* ScO(OH) (Pnma): ML-r2SCAN+U elastic constant C66 58.9 GPa